Estimates, from a fitted model

Columns: ML-estimated elastic stiffness constant C12 [GPa]; ML-estimated bulk modulus B [GPa]; ML-estimated volume per atom V₀ [Å³]; ML-estimated thermal conductivity [W/(m K)]; ML-estimated θ_D [K]
Cu3Gd6O14Zr: 116 140 12.8 2.96 393
CoMn0.11Al1.89: 84 142 13.3 18.2 560
Hf0.3Zr0.7Ti3: 81 100 18.9 13.9 308
Al0.68Co3.32: 146 167 11.5 47.5 454
H2Ni: 104 144 5.8 40.3 589
Cu0.93Au0.07: 123 147 12.1 248 321
O0.6Cu2.4N: 66 101 12.4 3.46 279
Yb0.96Sc0.04Al3: 18.8 79 19.0 37.1 403
Ti0.7H0.3N0.93: 143 196 9.3 14.1 736
MoNbV0.6W0.4: 161 228 16.0 75 347
Fe0.08Ni0.92: 142 191 11.0 93 458
RbCl0.79Br0.21: 6.6 16.2 37 2.01 160
Al4Cu2O13Sb2: 117 163 10.3 5.3 615
Re8Rh2Ti3: 201 296 14.8 13.6 338
CCo2LuO2: 129 176 11.0 4.14 374
Mg0.982Mn0.018O2K2: 28.2 51 17.4 2.69 375
AlAu: 107 124 16.9 51 252
La0.6Y0.4P: 38.7 85 25 2.50 344
Nb0.81Hf0.19: 122 153 18.8 21.8 230
As3Fe3O18Sb2W: 70 81 12.9 2.90 377
GaNbV: 126 169 15.5 9.9 402
MgCd2Se3: 42.6 51 27 2.97 198
Ia-3d Mn3Al2Ge3O12: 116 171 10.4 3.96 603
DyNiPd: 99 123 16.9 23.1 259